Estimates from a network trained on simulations for real and hypothetical materials (not simulated directly).

compound	symmetry	case	method	remark	formation energy ΔEf with the Fermi level at the center of the bandgap [eV]
BiMgVO5	P2_1/c	Li_i, in the growth limit that most favours this defect	ML-r²SCAN with HSE06 band edges	further charges may be stable	0.05
Ba2Mg3F10	C2/m	Tl_F, in the growth limit that most favours this defect	ML-r²SCAN with HSE06 band edges	further charges may be stable	3.16